crystal & symmetry & theory & estimated band gap [eV] \\
\hline
C$_{13}$H$_{18}$BF$_{4}$NO$_{2}$ & P2$_{1}$, no. 4 & ML-GW (G0W0@HSE06) & 7.33 \\
ScGaO$_{3}$ & R3c, no. 161 & ML-hybrid DFT (HSE06) & 5.85 \\
PaTe2Br2 & C2/m & ML-hybrid DFT (HSE06) & 0.55 \\
ZnSnSe & Cmme, no. 67 & ML-HSE06+D3 & 0.00 \\